Properties predicted by machine learning for known or invented materials (not calculations).

triclinic SrCuP2O7 (space group P-1) by ML-r2SCAN → CB1–CB2 separation within the CBM spin channel 0.02 eV